# Estimates from a network trained on simulations for possibly hypothetical materials (not calculations)

Within ML-r2SCAN+rVV10, Ca2SnO2 in P4/nmm is found to have a bulk modulus K of 70 GPa.

Within ML-hybrid DFT (HSE06), CaAg(CO3)2 in C2/c is found to have a predicted bandgap of 1.5 eV.

Within ML-hybrid DFT (HSE06), CaZn2O3 in Immm is found to have a predicted bandgap of 3.1 eV.

an In0.4375Al0.5Ga0.0625As0.75Sb0.25/In0.6875Al0.1875Ga0.125P heterostructure, pseudomorphic on AlAs0.1875Sb0.8125(001) was studied in ML-HSE06 + spin-orbit coupling (remark: this method failed a lab check), where its CBO (second layer relative to the first layer) equals 0.0 eV.

amorphous Y42Hf31Sr27 oxide was studied in ML-DFT (r2SCAN) (remark: a learned potential made the glass), where its ε_s equals 17.

Within ML-r2SCAN+rVV10 with HSE06 band edges, cubic SrO(100) with a L21 Co2MnGe(110) overlayer (remark: this method failed a lab check) is found to have a Schottky barrier Φ_n of 2.3 eV.

Within ML-PBEsol + spin-orbit coupling, GaGe2 in I4/mmm is found to have a room-temperature resistivity of 12 uOhm cm.

Al on the Sn site (AlSn) in Ba3Mg2Cu6SnS12 in P3121 was studied in ML-r2SCAN with HSE06 band edges (remark: further charges may be stable), where its (-/0) defect level above the top of the valence band equals 0.1 eV.

Within ML-DFT (r2SCAN), BSbO4 in I-4 (at a temperature of 300 K) is found to have a lattice thermal conductivity without isotope scattering of 14 W/m·K.

Within an ML model of a dielectric-dependent hybrid + spin-orbit coupling, a PbHfO3/NaSbO3 heterostructure, pseudomorphic on SrZr0.75Ti0.25O3(001) (remark: this method failed a lab check) is found to have a VBO (first layer relative to the second layer) of 1.3 eV.

Ac7IrB16 in Imm2 was studied in ML-DFT (r2SCAN), where its bulk modulus K equals 103 GPa.

Within ML-DFT (r2SCAN), Hf5Al2Sn4C4 in C2/m is found to have a predicted bandgap of 0.0 eV.